# Learned estimates of DFT results

Bi2ZnZrSe6 (R3), Gd on Bi's site, in the growth that favours it most by ML-r²SCAN with HSE06 band edges (remark: further charges may be stable) => charge-state -1 formation energy (E_F at the VB maximum) 1.9 eV
Ba3In3CuGe6 (P4/nbm, #125) by ML-DFT-r2SCAN => ε_2^inter(1.5 eV) 19